ML-DFT-r2SCAN gives hexagonal LiBa3SiO4I3(11-20) surface in #173 an ionization energy of 5.2 eV.

ML-DFT-r2SCAN gives the (110) surface of Pb2SnO4 in P42/mbc a specific surface energy of 0.4 J/m2.

ML-r²SCAN+rVV10 with HSE06 band edges gives a zirconium(0001) coating on rutile-structured titanium dioxide (101) a Schottky barrier Φn of 0.4 eV.

ML-DFT-r2SCAN predicts that trigonal Ba7Al16SnO32 in #143 has a formation energy from the elements of -3.2 eV/atom.

ML-DFT-r2SCAN gives monoclinic SrMgC in #14 a plasma frequency ωp of 2.1 eV.

ML-r²SCAN+rVV10 predicts that non-crystalline TaSiBO (atomic ratio Ta:Si:B:O = 25:21:44:10, 2.638 g/cm3) (remark: a learned potential made the glass) has a Young's modulus of 230 GPa.

ML-DFT-r2SCAN predicts that trigonal KCdBSi3Sn2Se in #156 has a formation energy from the elements of -0.2 eV/atom.

ML-PBEsol + spin-orbit coupling predicts that orthorhombic Sc3S2N in #71 has a ρ(300 K) of 27 micro-ohm cm.

ML-DFT-r2SCAN predicts that rhombohedral GaB3N4 in #160 has a modulus of elasticity in shear of 207 GPa.

an ML model of a learned potential gives amorphous Ge33Pu8Ni52Te7 a density of 4.8 g/cc.

ML-r²SCAN+rVV10 gives monoclinic Ga2AgBiS5 in #15 a modulus of elasticity in shear of 18 GPa.

ML-DFT-r2SCAN gives tetragonal YAs2PbSi in #107 a bulk modulus B of 63 GPa.